Estimates for ideal, clean interfaces

Cmcm YGe(001) on Pnma TiSi(110) / estimated r2SCAN+rVV10 / work of separation (WoS): 2.02 J/m²
K2PtCl6(100) on HgI2(001) / estimated r2SCAN+rVV10 / work of separation (WoS): 0.13 J/m²
Fm-3m Ir(100) on Immm RbO(011) / estimated r2SCAN+rVV10 (remark: this method failed a lab check: work of separation) / work of separation (WoS): 0.72 J/m²
β-Co(111) on Mg3Sb2(10-11) / estimated r2SCAN+rVV10 (remark: this method failed a lab check: work of separation) / work of separation (WoS): 1.67 J/m²
Cr(100) on PdCu3(100) / estimated r2SCAN+rVV10 / work of separation (WoS): 3.22 J/m²
Ru5Si3(110) on RuAl(111) / estimated r2SCAN+rVV10 / work of separation (WoS): 4.82 J/m²
P4/mbm Nb3Si2(110) on I4/mmm Gd2BiO2(101) / estimated r2SCAN+rVV10 / work of separation (WoS): 2.31 J/m²
PtSi(011) on Ru(10-10) / estimated r2SCAN+rVV10 / work of separation (WoS): 3.83 J/m²